All results below come from a machine-learned surrogate that estimates what the named method would give; none is a calculation or measurement. Some random noise has been added.

Next is a defect pair of Zr replacing Ti and vanadium replacing Ti in anatase titanium dioxide, where surrogate hybrid DFT (HSE06) puts the binding energy (positive if they attract) (between neutral defects) at about 0.83 eV.
The surrogate hybrid DFT (HSE06) data give the association energy (positive means attraction) for neutral defects for a nearest-neighbor Vac_Sb–Agᵢ pair in GaSb as 2.1 eV.
With the surrogate hybrid DFT (HSE06) functional, the complex binding energy for neutral pair from neutral constituents (positive = bound) for Si replacing Ga complexed with Ca replacing Ga in CuAu-type In0.5Ga0.5As (ordered alloy) works out to 1.10 eV.
In the case of a substitutional Sb atom adjacent to a Mn interstitial (Sb_C–Mn_i) in diamond (C), the binding energy (positive if they attract) (between neutral defects) from surrogate hybrid DFT (HSE06) is 1.5 eV.
The binding energy (positive if they attract) (between neutral defects) that surrogate hybrid DFT (HSE06) assigns to O_i-Cl_O in alpha-alumina is 3.60 eV.
In the case of the Hf-Al pair (Hf_i–Al_i) in cubic gallium(III) arsenide, the E_b (positive means attraction) for neutral defects from surrogate hybrid DFT (HSE06) is about 0.77 eV.
Modelling a complex of F at a substitutional site and a Pt interstitial defect in diamond (carbon) with surrogate hybrid DFT (HSE06), one finds that the pair binding energy (neutral defects, positive if bound) is about 8.5 eV.
Next is In(Hf)-Ca(Hf) in monoclinic hafnia, where surrogate hybrid DFT (HSE06) puts the binding energy of the complex (energy cost of separating the pair) for neutral defects at -0.1 eV.
In this work, the complex binding energy (neutral pair from neutral constituents, positive if bound) for Se_C-Bᵢ in diamond (carbon) at the surrogate hybrid DFT (HSE06) level is 1.8 eV.
System: tungsten in an interstitial position adjacent to a chlorine substitutional on oxygen in ceria (CeO2) (Fm-3m); functional: surrogate hybrid DFT (HSE06); pairing energy for neutral pair from neutral constituents (energy released on pairing): -0.3 eV.
Note on antimony substituting for oxygen complexed with beryllium substituting for lanthanum (Sb(O)–Be(La)) in hexagonal La2O3: binding energy (positive if they attract) (between neutral defects) with surrogate hybrid DFT (HSE06) is 2.4 eV.
